interface between Cr(110) and TaSi2(0001) | ML-r2SCAN+rVV10 (remark: this method failed a lab check) | work of separation: 4.57 J/m²
Be3WN4 (Pmc21) | ML-r2SCAN | shear modulus: 111 GPa
Fm-3m AgBr(110) on Fd-3m Si(111) | ML-r2SCAN+rVV10 with HSE06 band edges | valence offset (film less substrate): -1.05 eV
Nb2Mn3Ru (P63/mmc) | ML-r2SCAN | plasma frequency: 1.71 eV
W(110) on Sr-ended SrHfO3(101) (orthorhombic perovskite structure) | ML-r2SCAN+rVV10 with HSE06 band edges | electron barrier: 1.63 eV
Hf5Si3 on 6H-SiC(0001) | ML-r2SCAN | interface energy: 1.80 J/m²
Rb2Mg8Be3Ge3P12 (I-42d) | ML-HSE06 with spin-orbit coupling where it matters, averaged at 300 K, over all directions | mean hole mass in HSE06: 0.86 mₑ
monolayer InSe on V(110) | ML-r2SCAN+rVV10 | unrelaxed work of separation: 4.69 J/m²